# Neural-network predictions for possibly hypothetical materials (not calculations)

With ML-r²SCAN, we obtain for BaSrCa8S10 [C2/m] (300 K) an isotopically pure lattice thermal conductivity of 6.2 W/m-K.
With ML-r²SCAN, we obtain for a-SiO2/a-HfO2 (V oxide layer, 3.6×10¹⁴ cations cm⁻²) (remark: a learned potential made the glass; this method failed a lab check; the HfO2 is largely crystalline) a threshold voltage shift of -0.233 V.